Estimates, from a fitted model

For each compound: ML-estimated band gap [electron volts]; ML-estimated highest phonon frequency [meV]; ML-estimated static dielectric constant ε_s; ML-estimated enthalpy of formation [eV/atom]
Ta$_{1.9}$Nb$_{0.1}$CrO$_{6}$ = 1.18, 100, 27.8, -2.83
Y$_{0.8}$Nd$_{0.2}$VSe$_{2}$O$_{8}$ = 2.67, 120, 17.2, -2.01
W$_{0.9}$Nb$_{0.1}$Se$_{2}$ = 1.39, 39, 13.1, -0.63
CaPt(IO$_{3}$)$_{4}$ (P1) = 2.44, 100, 9.0, -0.72
CsGeBi3O7 = 3.05, 100, 29.5, -1.53
AgAlTe1.9O0.1 = 2.13, 46, 9.3, -0.47
NaY(Te$_{2}$S$_{5}$)$_{2}$ = 1.67, 52, 16.4, -0.50
Sr$_{2}$Cd$_{0.79}$Mn$_{0.21}$TeO$_{6}$ = 3.28, 94, 14.5, -2.28
NbCdSe$_{3}$ = 0.87, 35, 20.1, -0.80
K$_{2}$NaAl$_{0.9}$Ga$_{0.1}$As$_{2}$ = 1.40, 45, 12.4, -0.69
K$_{1.8}$Cs$_{0.2}$SnBr$_{4}$ = 3.00, 20, 12.8, -1.49
K3Sc0.8Cr0.2P2O8 = 4.14, 140, 7.8, -2.81
Cd$_{0.36}$Ni$_{0.64}$O (Fm$\bar{3}$m) = 2.72, 59, 14.9, -1.26
ReH$_{8}$N$_{2}$Cl$_{6}$ = 2.14, 280, 5.0, -0.68
CuHg$_{0.98}$Cd$_{0.02}$C$_{4}$N$_{4}$ = 3.92, 270, 3.57, 0.43
CdSe$_{0.95}$Na$_{0.05}$ = 1.80, 26, 9.8, -0.73
Rb2LiGdBr6 = 4.85, 26, 7.7, -2.09
TlYSe$_{0.96}$Te$_{0.04}$S = 1.71, 31, 23.7, -1.60
LiV0.94Nb0.06CuO4 = 2.17, 110, 12.1, -2.03
RbTaSe$_{2}$O$_{7}$ = 4.50, 120, 19.6, -1.83
Ti$_{2}$AlSbPd$_{2}$ (I$\bar{4}$2d) = 0.43, 39, 26.5, -0.70
LiC$_{2}$N$_{3}$ = 5.27, 290, 6.4, -0.13
La$_{2}$MnIrO$_{6}$ = 0.54, 78, 20.0, -2.63
ZnH$_{2}$Pb$_{3}$O$_{8}$ = 2.04, 180, 16.2, -1.08